Estimates, from a fitted model

Columns: ML-estimated characteristic Debye temperature [K]; ML-estimated heat conductivity [W/(m K)]; ML-estimated enthalpy of formation from the elements [eV/atom]
CaB3Pt, 443, 25.1, -0.54
Ga2Fe10As2W, 353, 7.3, -0.11
Hg2MoF8, 187, 0.93, -2.05
B4C5, 1250, 62, -0.01
ScBe2Au4, 210, 20.6, -0.44
Na2Ti7As2O10, 488, 2.74, -2.66
Nd6O12Te (space group R-3), 411, 2.29, -3.33
Al1.37Co0.63 (space group Pm-3m), 594, 33.1, -0.41
Ti2TlTe3.8S0.2, 158, 0.59, -0.74
tetragonal YbRhGe3 (space group I4mm), 243, 14.0, -0.65
CaSc2As2, 338, 8.1, -1.31
AsEuS3, 236, 1.37, -1.15
KCa6P3I4, 239, 1.26, -1.61
LaPd2P0.17Ge1.83, 281, 14.5, -0.88
YbTe3, 168, 14.5, -0.92
monoclinic CsGaAs2O7 (space group C2), 334, 2.12, -1.78